At the ML-r²SCAN+rVV10 level, Ti(0001) bonded to Nb-terminated NbB2(0001) (remark: this method failed a lab check) shows a contact angle of 5 deg.